Estimates for ideal, clean interfaces

rhombohedral Ti2O3(01-12)/4H SiC(11-20) interface by ML-r²SCAN+rVV10 (remark: this method failed a lab check: work of separation) => work of separation 2.63 J/m²
R-3m Bi(0001) on Fm-3m Ag(110) by ML-r²SCAN+rVV10 => work of separation 1.06 J/m²
cubic TiRu(110)/orthorhombic TcP3(100) interface by ML-r²SCAN+rVV10 (remark: this method failed a lab check: work of separation) => work of separation 3.53 J/m²
tetragonal Hf2Ge(101)/zircon-type HfSiO4(110) interface by ML-r²SCAN+rVV10 (remark: this method failed a lab check: work of separation) => work of separation 1.24 J/m²
oP10-CrB4(100)/cubic CsAu(110) interface by ML-r²SCAN+rVV10 (remark: this method failed a lab check: work of separation) => work of separation 1.25 J/m²
orthorhombic Fe3C(110)/rhombohedral HgIn(10-14) interface by ML-r²SCAN+rVV10 => work of separation 1.79 J/m²
Fm-3m TiN(100) on Pm-3m LaZn(100) by ML-r²SCAN+rVV10 => work of separation 1.68 J/m²
CrB-type TaB(010)/chalcopyrite ZnSnSb2(100) interface by ML-r²SCAN+rVV10 (remark: this method failed a lab check: work of separation) => work of separation 2.9 J/m²
fcc Rh(110)/tetragonal BaMoO4(001) interface by ML-r²SCAN+rVV10 (remark: this method failed a lab check: work of separation) => work of separation 1.17 J/m²
zinc-blende BeTe(111)A/hexagonal TlInS2(0001) interface by ML-r²SCAN+rVV10 => work of separation 0.3 J/m²
antiperovskite Ti3AlN(100)/rock-salt CdO(100) interface by ML-r²SCAN+rVV10 (remark: this method failed a lab check: work of separation) => work of separation 2.35 J/m²
Co(0001) bonded to orthorhombic perovskite-structured YAlO3(010) by ML-r²SCAN+rVV10 (remark: this method failed a lab check: a work of adhesion's change between two substrates) => work of separation 1.98 J/m²
hexagonal Zr(10-10)/hexagonal NbB2(0001) interface by ML-r²SCAN+rVV10 => work of separation 7.3 J/m²
Zn(0001) bonded to rutile-structured RuO2(101) by ML-r²SCAN+rVV10 (remark: this method has passed no lab check, and failed one on pairs that react) => work of separation 1.59 J/m²
Fm-3m HfB12(100) on R-3m Sb2Te3(0001) by ML-r²SCAN+rVV10 (remark: this method failed a lab check: work of separation) => work of separation 0.79 J/m²
rhombohedral Ba3Nb2O8(01-12)/cubic BaSnO3(100) interface by ML-r²SCAN+rVV10 => work of separation 1.33 J/m²
orthorhombic PdGe(111)/C15 MgCu2(110) interface by ML-r²SCAN+rVV10 => work of separation 2.69 J/m²
K(110) bonded to orthorhombic perovskite-structured LaGaO3(010) by ML-r²SCAN+rVV10 (remark: this method failed a lab check: a work of adhesion's change between two substrates) => work of separation 1.69 J/m²
cubic MgPd(111)/cubic SrTiO3(110) interface by ML-r²SCAN+rVV10 (remark: this method failed a lab check: work of separation) => work of separation 1.37 J/m²
Cd(0001) bonded to MnP-structured PdSi(111) by ML-r²SCAN+rVV10 (remark: this method has passed no lab check, and failed one on pairs that react) => work of separation 1.64 J/m²
tetragonal MoO2(100)/TiSi2(010) (Cmcm) interface by ML-r²SCAN+rVV10 => work of separation 2.21 J/m²
P63/mmc V2GaC(0001) on Pm-3m LaMg(110) by ML-r²SCAN+rVV10 => work of separation 2.92 J/m²
α-Ga(111)/tetragonal TaP(103) interface by ML-r²SCAN+rVV10 => work of separation 1.69 J/m²
fcc Ag(100)/tetragonal AlInAs2(112) [zincblende (110)] interface by ML-r²SCAN+rVV10 (remark: this method failed a lab check: work of separation) => work of separation 1.19 J/m²
tetragonal Co2B(101)/tetragonal CuAu(001) interface by ML-r²SCAN+rVV10 => work of separation 3.96 J/m²
NaTl-type LiGa(100)/monoclinic TiO(20-1) interface by ML-r²SCAN+rVV10 => work of separation 1.56 J/m²
Os(0001) on ZrO2(001) (tetragonal zirconia structure) by ML-r²SCAN+rVV10 (remark: this method failed a lab check: a work of adhesion's change between two substrates) => work of separation 1.59 J/m²
α-Cr2O3(01-12)/orthorhombic Si2N2O(110) interface by ML-r²SCAN+rVV10 => work of separation 3.14 J/m²
β-W(110)/cubic GaAs(110) interface by ML-r²SCAN+rVV10 (remark: this method failed a lab check: work of separation) => work of separation 2.68 J/m²
Pd(111) on CoSi2(110) (fluorite structure) by ML-r²SCAN+rVV10 (remark: this method has passed no lab check, and failed one on pairs that react) => work of separation 4.24 J/m²
hexagonal V2AlC(0001)/CsCl-type NdZn(100) interface by ML-r²SCAN+rVV10 => work of separation 3.5 J/m²
hexagonal Nb4AlC3(0001)/cubic Rb2Se(110) interface by ML-r²SCAN+rVV10 (remark: this method failed a lab check: work of separation) => work of separation 1.03 J/m²